These notes report only estimates from a machine-learned model of what the named methods would give, not calculations or measurements. Some random noise has been added.

The estimated r2SCAN data give the best-site segregation energy (interface minus semiconductor interior) for the Sc5Si3 (Mn5Si3 type)/Ge(001) interface with Ni at an interstitial site (remark: an idealized interface) as -1.8 eV.
The predicted association energy (energy released on pairing, with all species neutral) for O on the F sublattice paired with Li on the Ca sublattice at nearest-neighbour distance in fluorite CaF2, using estimated HSE06, is 0.8 eV.
With estimated r2SCAN+rVV10, the work of separation after relaxation for Si3N4(10-10) (β-silicon nitride structure) covered first with O at a dose of 7.3e14 cm^-2 and then with Cr(110) (remark: this method failed its lab check) is 1.79 J/m2.
What does estimated HSE06 give for the binding energy of one Fe atom in place of a host Sc atom immediately neighbouring one F atom in place of a host O atom in bixbyite Sc2O3 (remark: all defects neutral)? 1.6 eV.
The estimated HSE06 number for the pair binding energy of W occupying one Si site next to an interstitial Ru atom in silicon (remark: all defects neutral) is 1.69 eV.
Checked the estimated r2SCAN interfacial dopant segregation energy for the S_Si substitutional defect in the interfacial region of ErS (relaxed from COD 1527342)/Si(111) (remark: an idealized interface) and got -2.4 eV.
Entry for a layer of Pd(001) on a substrate of polar orthorhombic hafnia-type ZrO2(110) with 2.7 atoms of P per square nanometre sandwiched between them (remark: this method failed a lab check: a work of adhesion's change between two substrates): estimated r2SCAN+rVV10 relaxed work of adhesion = about 1.5 J/m².
For the interfacial dopant segregation energy of a single Cl interstitial at the interface of Si(001) with an overlayer of amorphous Ta0.7Ga0.3O2.2 (remark: an idealized interface; a learned potential made the glass), estimated r2SCAN yields -5.5 eV.
Based on estimated r2SCAN, the relaxed work of separation (cost per unit area of detaching the film, with the impurity on the more favourable face) for Sr(111)/Ta2C(01-11) (anti-CdI2 structure) with 3.6 Ti atoms per square nanometre between film and substrate (remark: not checked against measurements) is estimated at 1.5 J/m2.
Evaluating the relaxed interfacial work of separation for the Cu3Au(111)/Co-ended CoSi(111) (FeSi structure) stack with 13.1 N atoms per square nanometre between the layers (remark: this method has passed no lab check, and failed one on pairs that react) with estimated r2SCAN+rVV10 gives 1.4 J/m².
Method: estimated r2SCAN+rVV10; property: relaxed interfacial work of separation; structure: Ir(001) bonded to Bi2O3(010) (bismite structure) with H at 3.3 atoms per nm² in between (remark: this method failed a lab check: a work of adhesion's change between two substrates); value: 1.3 J/m2.
With exchange and correlation described by estimated HSE06, the defect binding energy (pair and separate parts all uncharged, positive means bound) for Ta on the Si sublattice as a nearest neighbour of Pt occupying one Si site in Si (Fd-3m) is 1.8 eV.
Within estimated r2SCAN, the dopant segregation energy (positive if the dopant prefers the semiconductor interior to every interface site) for the Ga_Ge substitutional defect at the interface that Ge(111) forms with Rh2Ge (remark: an idealized interface) comes to -0.4 eV.
In the estimated r2SCAN+rVV10 description of the interface between TiN(001) and N-ended TaN(10-12) (tungsten carbide structure) containing O at a dose of 2.3e14 cm^-2 (remark: this method has passed no lab check, and failed one on pairs that react), the film-substrate work of separation (including relaxation, with the impurity remaining on the surface where it is more stable) is 1.6 J/m².
The best-site segregation energy that estimated r2SCAN assigns to Zn on the Si sublattice at the interface that Si(111) forms with Ti2Ga3 (remark: an idealized interface) is -1.6 eV.
For Au occupying one Si site and Hf substituting for Si on neighbouring sites in SiGe (F-43m), we find the estimated HSE06 pair binding energy (energy of the isolated neutral defects minus that of the neutral pair) to be 0.52 eV.
